The numbers that follow are not calculations or measurements: all are machine-learned estimates of what the specified method would give. Some random noise has been added.

What does ML-predicted r2SCAN give for the solute segregation energy (energy with the dopant at its preferred interface site less that with it in the semiconductor) of substitutional Se placed at the Zn-on-Si(110) interface (remark: an idealized interface)? about -2.0 eV.
Going by ML-predicted r2SCAN, the interface segregation energy (referenced to the dopant inside the semiconductor, negative if the best interface site attracts it) for the F_i defect at the plane of contact between Os and Si(001) (remark: an idealized interface) should be -0.97 eV.
Based on ML-predicted r2SCAN, the segregation energy for one Ti atom in an interstitial position at the boundary between Ge(111) and a film of PtSi (MnP type) (remark: an idealized interface) is estimated at about -2.4 eV.
For Mn at an interstitial site at the plane of contact between Tl and Ge(001) (remark: an idealized interface), the segregation energy (minimum dopant energy over interface sites minus its energy within the semiconductor) at the ML-predicted r2SCAN level of theory is -1.5 eV.
Our ML-predicted r2SCAN estimate of the segregation energy (dopant energy at the best interface site minus that inside the semiconductor) for S substituting for Si at the plane of contact between Pt2Sn3 and Si(111) (remark: an idealized interface) is about -1.48 eV.
Checked the ML-predicted r2SCAN interfacial segregation energy for the Zn_i defect located at the Si(110)/V3Si boundary (remark: an idealized interface) and got -2.2 eV.
With ML-predicted r2SCAN, the segregation energy (minimum dopant energy over interface sites minus its energy within the semiconductor) for the Sn_Si substitutional defect sitting between the MoNi4 film and the Si(111) surface (remark: an idealized interface) is -0.25 eV.
In this work, the segregation energy (final minus initial energy as the dopant leaves the semiconductor interior for the best interface site) for PdGe on Si(111) with Cl at an interstitial site at the interface (remark: an idealized interface) at the ML-predicted r2SCAN level is -2.87 eV.
Based on ML-predicted r2SCAN, the dopant segregation energy (positive if the dopant prefers the semiconductor interior to every interface site) for a substitutional Zn atom at the buried interface of Ni (fcc)-covered Si(001) (remark: an idealized interface) is estimated at -1.9 eV.
According to ML-predicted r2SCAN, the interface segregation energy (lowest-energy interface site minus semiconductor bulk site) for the Rh2Ge/Si(001) heterointerface hosting Zn on the Si sublattice (remark: an idealized interface) equals about -2.2 eV.
